Learned estimates of DFT results for known or invented materials (not first-principles results).

When amorphous S55Al27Zr18 oxide is calculated with ML-r2SCAN+rVV10 (remark: a learned potential made the glass), the E is 62 GPa.

When a-Zn0.4In0.38Zr0.22O1.41 is calculated with ML-r2SCAN+rVV10 (remark: a learned potential made the glass), the E is 107 GPa.

We ran ML-r2SCAN with HSE06 band edges on interstitial S in Li2MnSnS4 [R3] (in the growth that favours it most) (remark: further charges may be stable) and found that its defect formation energy at mid-gap is 1.34 eV.

When a neutral N vacancy (V_N) in orthorhombic ScTiN2 [Pnma, No. 62] (N-rich) is calculated with ML-r²SCAN, the formation energy E_f is 3.68 eV.